Provenance: each value below was estimated by a machine-learned model emulating the named method, and none was calculated or measured. Some random noise has been added.

We report the ML-r2SCAN+rVV10 relaxed separation work (lower of the values for leaving the impurity on the film or on the substrate) for Pd(001) in contact with rutile-type RuO2(100) across an interface containing O at an areal density of 3.6 nm^-2 (remark: this method has passed no lab check, and failed one on pairs that react) as about 1.96 J/m2.
Checked the ML-HSE06 pair stabilization energy (energy saved by combining two neutral defects into a neutral complex) for O at an interstitial site and the Ni interstitial side by side in ZrO2 and got 3.0 eV.
According to ML-HSE06, the pair binding energy for Co at a site normally held by N and the Si monovacancy in adjacent positions in the Si2N2O (Cmc21) lattice (remark: all defects neutral) equals about 6.6 eV.
According to ML-r2SCAN+rVV10, the work of separation for Ag(001) in contact with Ti-ended Ti5Si3(0001) (Mn5Si3 structure) across an interface containing C at 1 monolayer coverage (remark: this method has passed no lab check, and failed one on pairs that react) equals 1.25 J/m2.
Checked the ML-HSE06 complex binding energy (sum of the two neutral formation energies minus that of the neutral pair) for Cu at an interstitial site and an interstitial Cr atom side by side in zinc-blende GaSb and got 0.4 eV.
For a substitutional Ga atom at the PdTe/Si(111) interface (remark: an idealized interface), ML-r2SCAN gives the interface segregation energy (lowest-energy interface site minus semiconductor bulk site) as -1.3 eV.
The ML-r2SCAN segregation energy for one Fe atom in an interstitial position at the interface that Si(110) forms with Ti3Pt5 (remark: an idealized interface) is -2.2 eV.
Result for As substituting for Ge at the interface of Ge(001) with an overlayer of VRh (remark: an idealized interface), ML-r2SCAN level, segregation energy (best interface site versus semiconductor bulk, negative values favour pile-up): about -0.6 eV.
Note that the ML-HSE06 pairwise binding energy for a pair of adjacent defects in zinc-blende ZnSe comprising the Sb-on-Se substitution and one H atom in an interstitial position (remark: all defects neutral) is 3.3 eV.
